Estimated by a model fitted to DFT

[surrogate r2SCAN+rVV10] Immm V3B4 (001) on a P63/mmc InGaO3 (10-12) substrate (remark: this method failed a lab check: work of separation): work of interfacial separation = 3.32 J/m^2
[surrogate r2SCAN+rVV10] Pm-3m TmAu (110) on an Ia-3d Y3Al5O12 (110) substrate (remark: this method failed a lab check: work of separation): work of interfacial separation = 2.17 J/m^2
[surrogate r2SCAN+rVV10] Pmmn Cu3Al (001) on an I41/a CaWO4 (101) substrate (remark: this method failed a lab check: work of separation): work of interfacial separation = 0.67 J/m^2
[surrogate r2SCAN+rVV10] Pm-3n V3Ge(110) on F-43m InSb(100) (remark: this method failed a lab check: work of separation): work of interfacial separation = 2.95 J/m^2
[surrogate r2SCAN+rVV10] P4/mmm MnAl (001) on a P4/mmm MnPt (101) substrate: work of interfacial separation = 3.7 J/m^2
[surrogate r2SCAN+rVV10] P63/mcm Hf5Ge3(10-10) on Cmcm Sr2Ta2O7(010) (remark: this method failed a lab check: work of separation): work of interfacial separation = 2.09 J/m^2
[surrogate r2SCAN+rVV10] P6/mmm BaAg5 (10-10) on an I4/mcm TiSb2 (101) substrate: work of interfacial separation = 1.4 J/m^2
[surrogate r2SCAN+rVV10] Fm-3m Pb (111) on a Fm-3m Fe3Al (111) substrate: work of interfacial separation = 2.17 J/m^2